Estimated by a model fitted to DFT

According to ML-r2SCAN+rVV10, a fcc Ag(100)/rhombohedral CuFeO2(01-12) junction (remark: this method failed a lab check: work of separation) has a work of separation of 1.14 J/m².
According to ML-r2SCAN+rVV10, I4/mmm MoSi2(110) on Fm-3m Ni(100) has a work of separation of 4.54 J/m².